* SrAl3BS7 in C2, monoclinic: ML-HSE predicted energy gap 3.83 eV
* Cu2C3S3 in P-1, triclinic: ML-HSE predicted energy gap 0.00 eV
* C7H8N4 in P21212, orthorhombic: ML-HSE predicted energy gap 4.51 eV
* Y2Ni5Ga4 in Fmmm: ML-HSE predicted energy gap 0.00 eV
* CoSi2Bi in Immm: ML-HSE predicted energy gap 0.00 eV
* Ba2IrP in I4/mcm, tetragonal: ML-HSE predicted energy gap 0.00 eV
* LaCl2F in I4/m, tetragonal: ML-HSE predicted energy gap 6.17 eV
* ScSnSbS5 in P21/m, monoclinic: ML-HSE predicted energy gap 1.06 eV
* KNiIr4Au2 in P4/mmm, tetragonal: ML-HSE predicted energy gap 0.00 eV
* Tl2HgS2 in P-1, triclinic: ML-HSE predicted energy gap 1.54 eV
* MgSn(O2)(OH)2 in C2/m: ML-HSE predicted energy gap 4.81 eV
* ZrAu2AsP in Pmm2, orthorhombic: ML-HSE predicted energy gap 0.00 eV
* SrCa2Cl6 in P-31m, trigonal: ML-HSE predicted energy gap 7.01 eV
* C2H2MgClN3 in C2/c, monoclinic: ML-HSE predicted energy gap 5.81 eV
* Zn2AuInTe4 in Pc, monoclinic: ML-HSE predicted energy gap 1.15 eV
* CsTi8Al7Cr7O44 in R-3, rhombohedral: ML-HSE predicted energy gap 1.35 eV
* HgCdSnS4 in I-4, tetragonal: ML-HSE06+D3 predicted energy gap 2.11 eV
* Cu6AgPdSe11F in P-6c2, hexagonal: ML-HSE predicted energy gap 0.00 eV
* magnesium dimolybdate in P21, monoclinic: ML-HSE predicted energy gap 5.16 eV
* ordered Mg0.25Cd0.75Te in P-4m2, tetragonal: ML-HSE predicted energy gap 1.98 eV
* Ba4CeUF16 in P-4m2, tetragonal: ML-HSE predicted energy gap 3.07 eV
* Na31ZnO8SCl15 in Cm, monoclinic: ML-HSE predicted energy gap 3.40 eV
* RbIn3Ga3As7S6 in P-4m2, tetragonal: ML-HSE predicted energy gap 1.39 eV
* Cd2AsI in Fd-3m, cubic: ML-HSE predicted energy gap 1.54 eV
* Ba4SrCa2In6Te4Se12 in C2/c, monoclinic: ML-HSE predicted energy gap 2.35 eV
* YBi(PO4)2 in I-4m2, tetragonal: ML-HSE predicted energy gap 5.64 eV
* Y2Ti3Si14Pt10S6 in P-4m2, tetragonal: ML-HSE predicted energy gap 0.06 eV
* Mg2SnF6 in P-1, triclinic: ML-HSE predicted energy gap 5.16 eV
* Sr3Cd6Si3Ge3As14 in P21, monoclinic: ML-HSE predicted energy gap 1.02 eV
* K2Cu15Pd3O30 in P2/m, monoclinic: ML-HSE predicted energy gap 0.00 eV
* CsSrPSe4 in P21/m, monoclinic: ML-HSE predicted energy gap 2.52 eV
* CsYF4 in Cmcm, orthorhombic: ML-HSE predicted energy gap 8.29 eV